Estimates, from a fitted model

# ML-estimated energy gap [eV]; ML-estimated atomic volume Ω [Å³ per atom]; ML-estimated indentation hardness [gigapascals]
LiAl(SiSe3)2: 3.11 24.2 3.42
MoSn2O5 (P2_1/c, monoclinic): 2.30 15.73 3.69
Si0.09Ge0.91: 0.81 22.3 7.1
Cd1.85P2Zn1.15: 0.91 20.6 2.57
Ca2SbCrO6: 2.62 11.42 12.9
Co4.72Fe4.28S8: 0.50 15.41 3.41
CaCuSeO: 1.17 18.23 2.37
Tl3S4C: 2.25 25.1 0.53
Pb0.999Lu0.001ClI: 3.11 31.3 0.398
In9Te15Sb2Ag3S5: 0.84 31.0 1.20
CoCuGd4O8: 1.90 12.86 8.3
Ge0.2Te0.22Pb0.8Se0.78: 0.35 28.9 0.76
AgHg2GaS4: 1.38 23.2 1.36
Ba9Nb2Ni3Mo3O26: 2.35 13.41 7.8
Pt0.6Zn0.4S: 1.38 18.73 3.83
Ag1.39CdIn1.61Se4: 1.36 27.6 1.30
Mn10B7H2SeO21: 3.98 10.77 5.4
H4AgOCBrN2: 4.01 12.50 0.78
InGaSbAs: 0.44 27.9 3.90
ZnSe0.34Te0.66: 2.21 26.0 1.27
Mg2RbTa3O10: 4.10 13.52 9.1
LaZnNO (P4/nmm, tetragonal): 2.55 14.55 7.9
Ba2SrMoN4: 2.14 19.40 4.69
Sn0.95Y0.02In0.02Ga0.04Te: 0.30 31.8 0.71